Estimated by a model fitted to DFT

[estimated r²SCAN+rVV10] TiW(111) [bcc (111)]/CdCl2(0001) (remark: this method failed a lab check: work of separation): work of separation (WoS) = 1 J/m2
[estimated r²SCAN+rVV10] Nb3Ge(110)/HgCdO2(11-1) (remark: this method failed a lab check: work of separation): work of separation (WoS) = 4.11 J/m2
[estimated r²SCAN+rVV10] R3m InSe(0001) on Fm-3m BaTe(100): work of separation (WoS) = 0.27 J/m2
[estimated r²SCAN+rVV10] P63/mmc RhTe(10-10) on P4/mbm V3B2(100): work of separation (WoS) = 3.24 J/m2
[estimated r²SCAN+rVV10] Sr2Ru3O10(100)/hexagonal MoS2(0001) (remark: this method failed a lab check: work of separation): work of separation (WoS) = 0.39 J/m2
[estimated r²SCAN+rVV10] Cu(111)/YCuS2(101) (remark: this method failed a lab check: work of separation): work of separation (WoS) = 1.32 J/m2
[estimated r²SCAN+rVV10] ZrAl3(101)/Na(110): work of separation (WoS) = 1.19 J/m2
[estimated r²SCAN+rVV10] Tl2O(0001)/RbI(100): work of separation (WoS) = 0.26 J/m2
[estimated r²SCAN+rVV10] BiTi8O7(010)/TaIrTe4(001): work of separation (WoS) = 0.81 J/m2
[estimated r²SCAN+rVV10] NiSb(0001)/TaIr3(100): work of separation (WoS) = 4.46 J/m2
[estimated r²SCAN+rVV10] Fm-3m Cu(111) on F-43m BeS(110) (remark: this method failed a lab check: work of separation): work of separation (WoS) = 0.89 J/m2
[estimated r²SCAN+rVV10] PdCoO2(0001)/K3As(0001) (remark: this method failed a lab check: work of separation): work of separation (WoS) = 2.21 J/m2
[estimated r²SCAN+rVV10] R-3c InF3(0001) on Fm-3m Be2C(111): work of separation (WoS) = 2.09 J/m2
[estimated r²SCAN+rVV10] TiRu(110)/ZnAl2Se4(001) (remark: this method failed a lab check: work of separation): work of separation (WoS) = 2.06 J/m2
[estimated r²SCAN+rVV10] Mo5Ge3(100)/FeAl6(111): work of separation (WoS) = 2.45 J/m2
[estimated r²SCAN+rVV10] interface between Rh(001) and Ta-terminated ε-Fe2N-structured Ta2N(10−11) (remark: this method has passed no lab check, and failed one on pairs that react): interfacial cleavage energy = 6.02 J/m2
[estimated r²SCAN+rVV10] CoPt(100)/TaRuSb(110) (remark: this method failed a lab check: work of separation): work of separation (WoS) = 3.81 J/m2
[estimated r²SCAN+rVV10] tetragonal BaTiO3(100)/Ba2ZnO3(001): work of separation (WoS) = 2.02 J/m2
[estimated r²SCAN+rVV10] interface between CuAu(101) and Al-terminated 312 MAX-structured Ti3AlC2(0001) (remark: this method has passed no lab check, and failed one on pairs that react): interfacial cleavage energy = 2.9 J/m2
[estimated r²SCAN+rVV10] HfSe3(001)/Cu2WS4(001): work of separation (WoS) = 0.24 J/m2
[estimated r²SCAN+rVV10] P6/mmm MgB2(0001) on Pnnm OsP2(010) (remark: this method failed a lab check: work of separation): work of separation (WoS) = 3.49 J/m2
[estimated r²SCAN+rVV10] ScTe(10-11)/Li(110): work of separation (WoS) = 1.12 J/m2
[estimated r²SCAN+rVV10] CrB4(001)/Ag(110): work of separation (WoS) = 2.19 J/m2
[estimated r²SCAN+rVV10] NbP(103)/Ca2Si(001) (remark: this method failed a lab check: work of separation): work of separation (WoS) = 1.97 J/m2
[estimated r²SCAN+rVV10] AgCoO2(10-10)/PbS(110): work of separation (WoS) = 0.82 J/m2
[estimated r²SCAN+rVV10] TiRe(111)/Pd3S(001): work of separation (WoS) = 4.53 J/m2
[estimated r²SCAN+rVV10] LaCuO3(10-14)/ZnTe(110) (remark: this method failed a lab check: work of separation): work of separation (WoS) = 0.8 J/m2
[estimated r²SCAN+rVV10] Cu3Ge(001)/ZnGeO3(0001) (remark: this method failed a lab check: work of separation): work of separation (WoS) = 1.21 J/m2
[estimated r²SCAN+rVV10] TiAl3(001)/Pt(111): work of separation (WoS) = 5.13 J/m2
[estimated r²SCAN+rVV10] P63/mmc Ti2GaN(0001) on P4/mbm Hf3Si2(111): work of separation (WoS) = 4.29 J/m2
[estimated r²SCAN+rVV10] YbIn(111)/TbHg(110): work of separation (WoS) = 1.85 J/m2
[estimated r²SCAN+rVV10] Ccce AuSn4(001) on P4/mbm Ta3B2(110): work of separation (WoS) = 2.98 J/m2